Estimates for ideal, clean interfaces

According to surrogate r2SCAN+rVV10, a rhombohedral Sb2Te2Se(0001)/cubic germanium telluride (111) stack has a work of separation of 0.45 J/m².
At the surrogate r2SCAN+rVV10 level, a tetragonal silver hexafluorotantalate (001)/orthorhombic AlGaN2(010) [wurtzite (10-10)] stack shows a work of separation of 1.06 J/m².